Estimates, from a fitted model

Columns: ML-estimated energy gap [eV]; ML-estimated Debye temperature Θ_D [kelvins]; ML-estimated static dielectric constant
Fe2.84Cl3.2O0.8 | 2.96 238 6.9
KCu0.03Ag1.97SbS3 | 2.09 162 16
Cr3Nd3O11Rb4 | 2.81 385 13
Te0.76Se0.24 | 0.65 152 34
Be2BiF7 | 5.60 287 9
CeVCo2TeO9 | 2.00 381 12
Na0.9Li0.1NbN2 (R-3m) | 1.84 528 65
CsS2 | 2.59 132 6.6
TiZn4Sb4 | 0.63 253 20
Na1.88Li0.12MnF6 (Fm-3m) | 3.30 321 6.1
K3Nb2Te11 | 0.93 145 15
Na2Ga2GeO6 | 4.46 408 7.3
W0.5Re0.5O3 | 2.10 360 55
AuSBr | 1.88 121 8
Bi3InGe2S8 | 1.31 215 46
Cs2AgSbI6 (caesium silver antimony iodide) (Fm-3m) | 1.73 120 14
CuGa0.25Al0.75S2 | 3.05 368 8
Cs0.22Tl0.78Br | 3.21 107 19
Ga0.8In3.2PbS7 (Pc) | 2.32 220 22
In8S2.06Te12.94 | 1.06 162 22
Cs0.98Na0.02AuCl4 | 2.37 111 5.1
Gd0.95Tb0.05NbO4 | 4.92 413 19
Zn0.17Mn0.83Ga2Se4 | 2.52 238 10
LiLuO2 | 6.21 409 13
CaTl2Se2S2 | 1.44 171 20
YMnSeP | 1.05 273 16
Gd2Lu6Cd8Rh2O23 | 2.80 344 17
Nd4Li6Ru3O15 | 0.79 437 19
Ga0.93Hg0.07Sb0.95Te0.05 | 0.62 248 17
Lu0.31La0.69PO4 | 7.92 473 10
Si0.21Ge0.79 | 0.94 396 15
Li5Al0.6Ga0.4Se4 | 3.38 297 9